Formula	Theory	Interfacial energy per unit area (γ$_{int}$) [J m-2]
YSn$_3$/GaP(110) Schottky junction	ML-r²SCAN	0.29
Ti3Rh5 on BP(001)	ML-r²SCAN	1.23
YZn$_3$/6H-SiC(000$\bar{1}$) Schottky junction	ML-r²SCAN	1.58
IrSn/In$_2$AsP(110) Schottky junction	ML-r²SCAN	0.63
NiGa/ZnO(10$\bar{1}$0) Schottky junction	ML-r²SCAN	1.11
Mo3Si on AlSb(110)	ML-r²SCAN	1.51
LaB$_6$/GaN(000$\bar{1}$) Schottky junction	ML-r²SCAN	1.84
W on GaN(0001)	ML-r²SCAN	2.03
LaOs$_2$/Cd$_2$SeTe(001) Schottky junction	ML-r²SCAN	-1.21
ScGa$_2$/Si(100) Schottky junction, with segregated H	ML-r²SCAN	0.73
Rh$_2$P/GaSb(110) Schottky junction	ML-r²SCAN	0.68
TiN/4H-SiC(000$\bar{1}$) Schottky junction	ML-r²SCAN	1.19